Q: What does ML-HSE give for Cs$_4$WS$_5$(100) surface [P2$_1$3, #198] (from the bulk band edges)?
A: The ionisation energy is 4.23 eV.